Machine-learning estimates, not calculations

4H-SiC, Sn on Si's site next to a vacancy of C / surrogate HSE06 (remark: shallow levels aren't counted) / location of ε(+1/0) above the valence band edge 1.6 eV
monoclinic HfO2, Sc_Hf substitutional defect and P on the Hf sublattice side by side / estimated HSE06 (remark: shallow levels aren't counted) / thermodynamic charge transition level (0/-2) from the valence band 4.25 eV
orthorhombic Si2N2O, In_Si-Y_Si pair / estimated HSE06 (remark: shallow levels aren't counted) / +1/0 level relative to the VBM 0.45 eV
monoclinic ZrO2 (P21/c), 1NN complex of one Si atom in place of a host Zr atom with Ag on the Zr sublattice / surrogate HSE06 (remark: shallow levels aren't counted) / +1/0 thermodynamic level (from VBM) 0.57 eV
fluorite CaF2, complex of W substituting for Ca and a Cl_i interstitial / estimated HSE06 (remark: shallow levels aren't counted) / ε(0/-1) − E_V 7.22 eV
wurtzite AlN (P63mc), nearest-neighbour pair of interstitial Cl and the H interstitial / estimated HSE06 (remark: shallow levels aren't counted) / transition level above valence band (0/-2) 4.13 eV
α-Al2O3, complex of manganese at an aluminum site and zirconium replacing an aluminum atom / ML-predicted HSE06 (remark: shallow levels aren't counted) / transition level above valence band (+3/+2) 0.32 eV
hafnon, HfSiO4, Sb_Si substitution paired with titanium in place of one silicon atom / estimated HSE06 (remark: shallow levels aren't counted) / 0/-1 charge-state transition energy above the VBM 4.85 eV
wurtzite GaN, vacant N site in the first coordination shell of Si substituting for Ga / ML-predicted HSE06 (remark: shallow levels aren't counted) / (+2/+1) level measured from the valence band maximum 2.43 eV
monoclinic Ga2O3, one Zn atom in place of a host Ga atom immediately neighbouring a single Y atom replacing Ga / ML-estimated HSE06 (remark: shallow levels aren't counted) / transition level above valence band (+1/0) 0.67 eV
bixbyite In2O3, single Ga atom replacing In as a nearest neighbour of the Ca_In substitutional defect / surrogate HSE06 (remark: shallow levels aren't counted) / 0/-1 charge-state transition energy above the VBM 0.9 eV
ceria (CeO2) (Fm-3m), nearest-neighbor pair of an extra, interstitial Be atom and substitutional Ga on the O sublattice / ML-HSE06 (remark: shallow levels aren't counted) / +2/+1 charge-state transition energy above the VBM 2.07 eV